Machine-learning estimates for materials that may not exist (not calculations)

At the ML-r2SCAN+U and HSE06 level, Cr₉Mn₃Na₂O₃₈P₄ in P2₁, monoclinic shows an electronic permittivity of 3.7.

At the ML-r2SCAN level, Mg8Be25Te33 in C2 shows an electronic permittivity by r2SCAN of 6.4.

According to ML-r2SCAN, C9H12O8Zn in P-1 has an electronic permittivity by r2SCAN of 2.8.

According to ML-HSE06, BeCs₈Se₃Te₂ in F4̄3m, cubic has an electronic permittivity of 3.6.